Machine-learning estimates, not calculations

According to ML-r2SCAN+rVV10, Cs(100) covered by ScAs(100) has a work of separation of 0.64 J/m².
According to ML-r2SCAN+rVV10, PrBr<sub>3</sub>(11-20) covered by GdSb(100) (remark: this method failed a lab check: work of separation) has a work of separation of 0.47 J/m².
According to ML-r2SCAN+rVV10, P63/mmc Ta2AlC(0001) on P63/mmc SrAgP(10-10) (remark: this method failed a lab check: work of separation) has a work of separation of 2.51 J/m².
At the ML-r2SCAN+rVV10 level, TmOI(001) covered by Bi<sub>2</sub>O<sub>2</sub>Se(103) shows a work of separation of 0.32 J/m².
At the ML-r2SCAN+rVV10 level, the VB(111) (CrB type)–Ni(111) interface (remark: this method has passed no lab check, and failed one on pairs that react) shows a work of separation of 5 J/m².
At the ML-r2SCAN+rVV10 level, PdCoO<sub>2</sub>(01-12) covered by Ni<sub>3</sub>Se<sub>2</sub>(01-12) shows a work of separation of 1.1 J/m².
At the ML-r2SCAN+rVV10 level, MgSiN<sub>2</sub>(100) covered by Nb<sub>2</sub>C(100) (remark: this method failed a lab check: work of separation) shows a work of separation of 3.2 J/m².
According to ML-r2SCAN+rVV10, Pm-3m YPd3(111) on P63/mmc BaAgSb(0001) (remark: this method failed a lab check: work of separation) has a work of separation of 0.85 J/m².